The numbers that follow are not calculations or measurements: all are machine-learned estimates of what the specified method would give. Some random noise has been added.

For the Cu(001)/FeSi-type CoSi(110) stack with O at a dose of 7.4e14 cm^-2 between the layers (remark: this method has passed no lab check, and failed one on pairs that react), estimated r2SCAN+rVV10 gives the interfacial work of separation (both surfaces relaxed, impurity retained by the one that binds it more strongly) as 2.13 J/m².
With the estimated r2SCAN+rVV10 functional, the interfacial work of separation (both surfaces relaxed, impurity retained by the one that binds it more strongly) for the W(110)/HfO2(-111) (baddeleyite structure) junction incorporating S at a dose of 6.9e14 cm^-2 (remark: this method failed a lab check: a work of adhesion's change between two substrates) works out to 0.4 J/m².
Result for the Ru(0001)/MoO3(100) (molybdite structure) boundary decorated with an amount of H equivalent to 2/3 ML (remark: not checked against measurements), estimated r2SCAN level, work of separation (relaxed, with the impurity staying on whichever surface gives the lower energy): 0.55 J/m².
Note that the estimated r2SCAN+rVV10 separation energy per unit area (after relaxation, impurity kept on the side that minimizes the energy) for the interface between Rh(111) and OsO2(101) (rutile structure) containing Cl at 0.13 monolayer coverage (remark: this method has passed no lab check, and failed one on pairs that react) is 1.5 J/m².
Estimated r2SCAN+rVV10 predicts the relaxed work of separation (impurity left on the energetically preferred surface) for a film of Ru(0001) on MgO(110) (rock salt structure) with 2.4 atoms of Cl per square nanometre at the interface (remark: this method failed a lab check: a work of adhesion's change between two substrates) to be 0.7 J/m2.
Within the estimated r2SCAN+rVV10 approximation, the work of separation for the TiN(001)/MnP-type PtSi(011) boundary decorated with H at 3.4 atoms per nm² (remark: this method has passed no lab check, and failed one on pairs that react) takes the value about 1.5 J/m2.
Going by estimated r2SCAN, the interfacial work of separation (both surfaces relaxed, impurity retained by the one that binds it more strongly) for Pt(001)/KCl(110) (rock salt structure) with 5.8e14 atoms/cm² of C between film and substrate (remark: not checked against measurements) should be 0.0 J/m2.
If you need the relaxed separation work (lower of the values for leaving the impurity on the film or on the substrate) for TiO2-ended SrTiO3(001) (cubic perovskite structure) coated with TiN(001), with 1.1e15 O atoms per square centimetre at the boundary (remark: this method failed a lab check: a work of adhesion's change between two substrates), estimated r2SCAN+rVV10 gives 1.7 J/m2.
In estimated r2SCAN, the work of separation (relaxed separated slabs minus the joined interface, per unit area, with the impurity on its preferred side) associated with NiAl(110)/molybdenum disilicide-type MoSi2(001) with Si at 14.7 atoms per nm² between film and substrate (remark: not checked against measurements) is about 1.6 J/m².
Result for Mo(110) on SiO2(0001) (quartz structure) with a sheet density of 9.7e14 B atoms per cm² between them (remark: not checked against measurements), estimated r2SCAN level, separation energy per unit area (after relaxation, impurity kept on the side that minimizes the energy): 0.0 J/m².
Estimated relaxed film-substrate work of separation for the interface between Os(0001) and RuSi(110) (caesium chloride structure) containing an amount of B equivalent to 0.38 ML (remark: not checked against measurements) (estimated r2SCAN): 3.7 J/m².
Estimated r2SCAN+rVV10 | the NiAl(110)/α-MoB-type WB(110) junction incorporating 10.7 atoms/nm² of O (remark: this method has passed no lab check, and failed one on pairs that react) | work of adhesion (energy per area to part the interface into relaxed surfaces, leaving the impurity where the energy is lower) | 0.3 J/m²
As for TiN(001) on Al-ended V2AlC(0001) (211 MAX structure) with N at 12.8 atoms per nm² trapped beneath the film (remark: this method has passed no lab check, and failed one on pairs that react), the relaxed work of separation (impurity left on the energetically preferred surface) with estimated r2SCAN+rVV10 comes out at 2.3 J/m2.
The short answer is that the estimated r2SCAN+rVV10 interfacial work of separation for Ru(0001) deposited over N at a coverage of 0.44 ML on B-ended VB2(0001) (aluminium diboride structure) (remark: this method has passed no lab check, and failed one on pairs that react) is about 2.54 J/m².
For HfO2(111) (baddeleyite structure) covered first with H at a coverage of 0.57 ML and then with Ag(111) (remark: not checked against measurements), the relaxed work of separation (impurity left on the energetically preferred surface) expected from estimated r2SCAN is 0.4 J/m².
Density functional theory with estimated r2SCAN+rVV10 puts the interfacial work of separation (both surfaces relaxed, impurity retained by the one that binds it more strongly) for the W(110)/HfN(110) (rock salt structure) interface after the addition of Cl at 10.4 atoms per nm² (remark: this method has passed no lab check, and failed one on pairs that react) at 0.91 J/m2.
